At the ML-r2SCAN+rVV10 level, Immm V3B4(001) on P-3m1 NiTe2(0001) (remark: this method failed a lab check) shows a separation work of 2.57 J m-2.
According to ML-r2SCAN+rVV10 with HSE06 band edges, As on S's site in TiS3 (P21/m) (remark: further charges may be stable) has an ε(-/0) − Ev of 0.55 eV.
At the ML-r2SCAN+rVV10 level, amorphous Hf52Ti41Al7 oxide (remark: a learned potential made the glass) shows a ρ of 6.97 g/cm³.
At the ML-r2SCAN+rVV10 level, amorphous Y51Zr30Hf19 oxide (remark: a learned potential made the glass) shows a Young's modulus of elasticity of 128 GPa.
At the ML-r2SCAN+rVV10 level, bismuth(0001) on top of X1 oxyorthosilicate-structured lanthanum oxyorthosilicate (100) (remark: this method failed a lab check) shows an ideal work of separation (W_sep) of 0.40 J m-2.
According to ML-DFT-r2SCAN, Sr5Mn3 (I4/mmm) has an incompressibility of 18.9 GPa.
According to ML-r2SCAN+rVV10, HgZn3O4 (Pmn2_1) has a mean κ_lat at 300 K with no phonon–isotope scattering (r2SCAN phonon BTE) of 4.5 W m⁻¹ K⁻¹.
According to ML-r2SCAN, from the Fermi surface, Bi2Pd3Sb2 (C2/m) has a mean intraband plasma frequency of 4.82 eV.